Estimates for ideal, clean interfaces

{"compound": "film of rhombohedral SrCN2 (11-20) on trigonal SrZn2P2 (10-11)", "method": "ML-predicted r²SCAN+rVV10", "work per unit area to separate the interface into two free surfaces [J m⁻²]": 0.71}
{"compound": "Cu (001)/rock salt-type SrO (001) interface", "method": "ML-predicted r²SCAN+rVV10", "remark": "this method failed a lab check: a work of adhesion's change between two substrates", "reversible work per unit area to separate the interface into two free surfaces [J m⁻²]": 0.98}
{"compound": "film of orthorhombic PtSi (100) on cubic La (100)", "method": "ML-predicted r²SCAN+rVV10", "work per unit area to separate the interface into two free surfaces [J m⁻²]": 3.52}
{"compound": "film of cubic TiIr3 (111) on trigonal SrMg2N2 (0001)", "method": "ML-predicted r²SCAN+rVV10", "remark": "this method failed a lab check: work of separation", "work per unit area to separate the interface into two free surfaces [J m⁻²]": 1.92}
{"compound": "film of orthorhombic TaB (001) on hexagonal BaAgP (10-12)", "method": "ML-predicted r²SCAN+rVV10", "remark": "this method failed a lab check: work of separation", "work per unit area to separate the interface into two free surfaces [J m⁻²]": 2.22}
{"compound": "film of orthorhombic SrSn (111) on cubic PbS (100)", "method": "ML-predicted r²SCAN+rVV10", "remark": "this method failed a lab check: work of separation", "work per unit area to separate the interface into two free surfaces [J m⁻²]": 0.76}
{"compound": "film of tetragonal YSi2 (001) on rhombohedral NaErS2 (10-14)", "method": "ML-predicted r²SCAN+rVV10", "remark": "this method failed a lab check: work of separation", "work per unit area to separate the interface into two free surfaces [J m⁻²]": 0.65}
{"compound": "film of tetragonal Gd2BiO2 (001) on cubic Ta (111)", "method": "ML-predicted r²SCAN+rVV10", "work per unit area to separate the interface into two free surfaces [J m⁻²]": 3.14}
{"compound": "film of orthorhombic ZrGeTe4 (010) on tetragonal CuInS2 (110)", "method": "ML-predicted r²SCAN+rVV10", "work per unit area to separate the interface into two free surfaces [J m⁻²]": 0.35}
{"compound": "film of hexagonal BaAgSb (11-20) on trigonal CaCd2Sb2 (0001)", "method": "ML-predicted r²SCAN+rVV10", "work per unit area to separate the interface into two free surfaces [J m⁻²]": 0.99}
{"compound": "film of tetragonal TaNi2 (112) on cubic YbHg (100)", "method": "ML-predicted r²SCAN+rVV10", "work per unit area to separate the interface into two free surfaces [J m⁻²]": 2.91}
{"compound": "La(111) on GeO2(110) (rutile structure)", "method": "ML-predicted r²SCAN+rVV10", "remark": "this method failed a lab check: a work of adhesion's change between two substrates", "reversible work per unit area to separate the interface into two free surfaces [J m⁻²]": 2.76}
{"compound": "film of cubic Pt (100) on tetragonal CdGeAs2 (110)", "method": "ML-predicted r²SCAN+rVV10", "remark": "this method failed a lab check: work of separation", "work per unit area to separate the interface into two free surfaces [J m⁻²]": 3.45}
{"compound": "film of cubic PdCu3 (100) on cubic ZrN (100)", "method": "ML-predicted r²SCAN+rVV10", "work per unit area to separate the interface into two free surfaces [J m⁻²]": 2.56}
{"compound": "film of tetragonal Ba2Nb5O9 (001) on cubic NaBr (100)", "method": "ML-predicted r²SCAN+rVV10", "remark": "this method failed a lab check: work of separation", "work per unit area to separate the interface into two free surfaces [J m⁻²]": 0.95}
{"compound": "P4/nmm SrHBr(001) on Imma Zn2SnO4(001) [spinel (100)]", "method": "ML-predicted r²SCAN+rVV10", "work per unit area to separate the interface into two free surfaces [J m⁻²]": 0.42}